Estimated by a model fitted to DFT

compound	method	remark	work of separation [J/m²]
tetragonal TaAs (103) deposited on hexagonal TiSe (10$\bar{1}$0)	surrogate r2SCAN+rVV10	-	0.8
fluorite-type PtIn$_2$ (111) deposited on body-centered tetragonal In (110)	surrogate r2SCAN+rVV10	-	1.3
tetragonal Nb$_3$Si (100) deposited on orthorhombic Rb$_2$PtS$_2$ (001)	surrogate r2SCAN+rVV10	this method failed a lab check: work of separation	0.9
A15 Nb$_3$Au (110) deposited on cubic InSb (110)	surrogate r2SCAN+rVV10	this method failed a lab check: work of separation	2.5
Pt$_3$Sn (111)/NaTaO$_3$ (120) (orthorhombic perovskite type) interface	surrogate r2SCAN+rVV10	this method failed a lab check: a work of adhesion's change between two substrates	0.9
cubic BaMoO$_3$ (110) deposited on orthorhombic Nb$_3$B$_4$ (001)	surrogate r2SCAN+rVV10	-	2.8
bcc Ta (100) deposited on cubic SnTe (100)	surrogate r2SCAN+rVV10	this method failed a lab check: work of separation	2.6
hexagonal TaSi$_2$ (0001) deposited on hexagonal TiB$_2$ (0001)	surrogate r2SCAN+rVV10	-	5.5
tetragonal CoGa$_3$ (111) deposited on orthorhombic MgB$_4$ (100)	surrogate r2SCAN+rVV10	this method failed a lab check: work of separation	1.6
P42/nmc ZrO2(101) on P63mc ZnS(10-10)	surrogate r2SCAN+rVV10	-	0.9
hexagonal Ti (10$\bar{1}$0) deposited on cubic KTaO$_3$ (100)	surrogate r2SCAN+rVV10	this method failed a lab check: work of separation	1
cubic TiN (100) deposited on orthorhombic PtGe$_2$ (101)	surrogate r2SCAN+rVV10	-	1.4
tetragonal FePt (001) deposited on cubic LiZn (111)	surrogate r2SCAN+rVV10	-	3
cubic TiW (110) [bcc (110)] deposited on cubic ZnSe (110)	surrogate r2SCAN+rVV10	this method failed a lab check: work of separation	2.2
hexagonal CuS (0001) deposited on tetragonal BiOCl (001)	surrogate r2SCAN+rVV10	this method failed a lab check: work of separation	0.4
MAX-phase Zr$_2$InN (0001) deposited on cubic GaP (100)	surrogate r2SCAN+rVV10	this method failed a lab check: work of separation	3.1
α-V$_2$C (110) deposited on trigonal GaAsO$_4$ (01$\bar{1}$2)	surrogate r2SCAN+rVV10	this method failed a lab check: work of separation	3.7
hexagonal Ti (10$\bar{1}$0) deposited on monoclinic TaSe$_3$ (10$\bar{1}$)	surrogate r2SCAN+rVV10	-	2.6
cubic Rb$_2$Se (110) deposited on orthorhombic AlGaN$_2$ (100) [wurtzite (11-20)]	surrogate r2SCAN+rVV10	-	0.7
BaSnF6 (01-12)/AgLaOS (102) junction	surrogate r2SCAN+rVV10	-	0.6
Sn (100)/MoB$_2$ (01$\bar{1}$2) (rhombohedral MoB$_2$ type) interface	surrogate r2SCAN+rVV10	this method has passed no lab check, and failed one on pairs that react	2.2
Fd-3m ScNi2(110) on P63/mmc TlInS2(0001)	surrogate r2SCAN+rVV10	this method failed a lab check: work of separation	1.5
B$_{27}$-TiB (101) deposited on α-Pt$_2$Si (112)	surrogate r2SCAN+rVV10	-	4.2
Fddd TiSi2(010) on P63mc CdS(0001)A	surrogate r2SCAN+rVV10	this method failed a lab check: work of separation	1.3
fcc Rh (110) deposited on orthorhombic Sr$_2$Nb$_2$O$_7$ (010)	surrogate r2SCAN+rVV10	this method failed a lab check: work of separation	1
tetragonal CuAu (110) deposited on tetragonal LuPO$_4$ (100)	surrogate r2SCAN+rVV10	this method failed a lab check: work of separation	0.7
antiperovskite Ti$_3$InN (111) deposited on cubic Co$_2$MnSi (111)	surrogate r2SCAN+rVV10	-	4.3
cubic LaCd (110) deposited on spinel ZnAl$_2$S$_4$ (110)	surrogate r2SCAN+rVV10	this method failed a lab check: work of separation	1.3
hexagonal LaCu$_2$ (10$\bar{1}$0) deposited on hexagonal Mg (10$\bar{1}$0)	surrogate r2SCAN+rVV10	-	2.1
rhombohedral CaCN$_2$ (01$\bar{1}$2) deposited on orthorhombic RuSb$_2$ (110)	surrogate r2SCAN+rVV10	-	0.5
hexagonal BN (0001) deposited on rhombohedral SmSI (0001)	surrogate r2SCAN+rVV10	-	0.2
rock-salt InTe (110) deposited on L12 VIr$_3$ (110)	surrogate r2SCAN+rVV10	-	2.8